{"compound": "Ba0.5Pb0.5ZrO3/BaHf0.75Sn0.25O3 on La0.5Bi0.5In0.5Lu0.5O3(001)", "method": "an ML model of a dielectric-dependent hybrid + spin-orbit coupling", "remark": "this method failed a lab check", "VBO (first layer − the second layer) [eV]": 0.91}
{"compound": "PbHf0.25Sn0.75O3/Ba0.5Ca0.5Zr0.75Ge0.25O3 heterojunction on a (001) PbSnO3 substrate", "method": "an ML model of a dielectric-dependent hybrid + spin-orbit coupling", "remark": "this method failed a lab check", "VBO (first layer − the second layer) [eV]": 0.99}
{"compound": "PbSnO3/La0.5Y0.5ScO3 on Sr0.5Pb0.5ZrO3(001)", "method": "an ML model of a dielectric-dependent hybrid + spin-orbit coupling", "remark": "this method failed a lab check", "VBO (first layer − the second layer) [eV]": 0.52}
{"compound": "LaScO3/KTaO3 heterojunction on a (001) PbSnO3 substrate", "method": "an ML model of a dielectric-dependent hybrid + spin-orbit coupling", "remark": "this method failed a lab check", "VBO (first layer − the second layer) [eV]": -0.14}
{"compound": "β-AlGaO3/β-AlIn0.5Ga0.5O3 on β-Al1.5In0.5O3(010)", "method": "an ML model of a dielectric-dependent hybrid + spin-orbit coupling", "remark": "this method failed a lab check", "VBO (first layer − the second layer) [eV]": 0.04}
{"compound": "SrSnO3/YScO3 heterojunction on a (001) KTaO3 substrate", "method": "an ML model of a dielectric-dependent hybrid + spin-orbit coupling", "remark": "this method failed a lab check", "VBO (first layer − the second layer) [eV]": -0.84}
{"compound": "LaGa0.75Sc0.25O3/AgTaO3 heterojunction on a (001) BiScO3 substrate", "method": "an ML model of a dielectric-dependent hybrid + spin-orbit coupling", "remark": "this method failed a lab check", "VBO (first layer − the second layer) [eV]": -0.64}
{"compound": "PbHf0.5Sn0.5O3/SrSnO3 heterojunction on a (001) PbZrO3 substrate", "method": "an ML model of a dielectric-dependent hybrid + spin-orbit coupling", "remark": "this method failed a lab check", "VBO (first layer − the second layer) [eV]": 1.15}
{"compound": "PbTiO3/NaTa0.25Sb0.75O3 heterojunction on a (001) La0.5Y0.5ScO3 substrate", "method": "an ML model of a dielectric-dependent hybrid + spin-orbit coupling", "remark": "this method failed a lab check", "VBO (first layer − the second layer) [eV]": 1.63}
{"compound": "K0.5Na0.5Ta0.75Nb0.25O3/BiLuO3 heterojunction on a (001) SrHfO3 substrate", "method": "an ML model of a dielectric-dependent hybrid + spin-orbit coupling", "remark": "this method failed a lab check", "VBO (first layer − the second layer) [eV]": -0.77}
{"compound": "K0.5Ag0.5NbO3/Ba0.5Sr0.5TiO3 heterojunction on a (001) LaScO3 substrate", "method": "an ML model of a dielectric-dependent hybrid + spin-orbit coupling", "remark": "this method failed a lab check", "VBO (first layer − the second layer) [eV]": 0.05}
{"compound": "La0.5Bi0.5LuO3/SrSnO3 on Sr0.5Pb0.5ZrO3(001)", "method": "an ML model of a dielectric-dependent hybrid + spin-orbit coupling", "remark": "this method failed a lab check", "VBO (first layer − the second layer) [eV]": 1.47}
{"compound": "KTa0.75Nb0.25O3/PbHfO3 heterojunction on a (001) KTaO3 substrate", "method": "an ML model of a dielectric-dependent hybrid + spin-orbit coupling", "remark": "this method failed a lab check", "VBO (first layer − the second layer) [eV]": -0.83}
{"compound": "PbZr0.25Ti0.75O3/Na0.5Ag0.5Nb0.25Sb0.75O3 on K0.5Ag0.5Ta0.75Sb0.25O3(001)", "method": "an ML model of a dielectric-dependent hybrid + spin-orbit coupling", "remark": "this method failed a lab check", "VBO (first layer − the second layer) [eV]": 0.76}
{"compound": "β-(Al0.375Ga0.625)2O3/β-AlGaO3 heterojunction on a (010) β-Al0.25In0.25Ga1.5O3 substrate", "method": "an ML model of a dielectric-dependent hybrid + spin-orbit coupling", "remark": "this method failed a lab check", "VBO (first layer − the second layer) [eV]": 0.03}
{"compound": "Ba0.5Pb0.5ZrO3/BaZrO3 on SrZr0.75Sn0.25O3(001)", "method": "an ML model of a dielectric-dependent hybrid + spin-orbit coupling", "remark": "this method failed a lab check", "VBO (first layer − the second layer) [eV]": 0.87}